orthorhombic HgCuF4 (Cmcm)
functional: ML-r2SCAN+U
remark: without LO-TO splitting
highest zone-center phonon frequency: 512 cm-1